Mg4VO5 (I4/m), (310) surface, from the bulk band edges | ML-r2SCAN+U | VBM depth below vacuum: 2.36 eV
SrPdCuAl (R3m) | ML-r2SCAN | plasma energy ħω_p: 5.90 eV
P42/mnm IrO2(100) on P-4m2 HgCdTe2(112) [zincblende (110)] | ML-r2SCAN+rVV10 with HSE06 band edges (remark: this method failed a lab check) | n-type barrier height: -0.09 eV
Ba₂PdGa₃Al₄ (P-4m2), (100) surface plane | an ML model of the study of adsorption in HSE06+D4 (starting from r2SCAN's structures) | HSE06+D4 adsorption energy of sulfur: -2.48 eV
YRuB₂ (Pnma), (100) surface plane | ML-r2SCAN | surface formation energy: 2.33 J m⁻²
CoCu₉Ru₂ (R-3m) | ML-r2SCAN | predicted band-gap energy: 0.00 eV
InGa₃N₄ (Cm) | ML-HSE06 | predicted band-gap energy: 2.17 eV
BS (P-3c1), interstitial H | an ML model of the study of a defect (r2SCAN, against HSE06's band edges) (remark: further charges may be stable) | ΔEf of the defect at midgap under optimal growth conditions for its formation: 2.81 eV